Machine-learning estimates, not calculations

compound & theory & remark & work of separation [J/m²] \\
\hline
P6/mmm AlB2(10-12) on I4/m Ga2Te5(121) & surrogate r²SCAN+rVV10 & this method failed a lab check: work of separation & 1.06 \\
Fe$_4$N(111)/Te$_2$O$_5$(10$\bar{1}$) interface & surrogate r²SCAN+rVV10 & this method failed a lab check: work of separation & 4.04 \\
LiTl(110)/MgMoN$_2$(0001) interface & surrogate r²SCAN+rVV10 & this method failed a lab check: work of separation & 1.69 \\
Cu(001) on CaZrO3(001) (orthorhombic perovskite structure) & surrogate r²SCAN+rVV10 & this method failed a lab check: a work of adhesion's change between two substrates & 1.14 \\
IrO$_2$(101)/ScAl$_3$(110) interface & surrogate r²SCAN+rVV10 & - & 4.47 \\
SrTa$_2$O$_6$(100)/perovskite CaSnO$_3$(100) interface & surrogate r²SCAN+rVV10 & - & 2.77 \\
P63/mmc Tc(0001) on C2/c SrAl4O7(100) & surrogate r²SCAN+rVV10 & this method failed a lab check: work of separation & 1.07 \\
HfRu(111)/AuSn(0001) interface & surrogate r²SCAN+rVV10 & - & 4.08 \\
Tc(10$\bar{1}$1)/HfIr$_3$(111) interface & surrogate r²SCAN+rVV10 & - & 5.74 \\
FeAl$_3$Si$_2$(100)/Ag$_3$Sn(021) interface & surrogate r²SCAN+rVV10 & - & 1.8 \\
P63/mmc Be(0001) on P-6m2 WN(0001) & surrogate r²SCAN+rVV10 & - & 5.23 \\
trigonal La$_2$O$_3$(0001)/hexagonal BN(0001) interface & surrogate r²SCAN+rVV10 & - & 0.34 \\